Values estimated by a neural network (not first-principles results):

ML-r²SCAN run on bcc Cr, isolated Se impurity finished: ΔH_sol (elemental solute reference) = 1.61 eV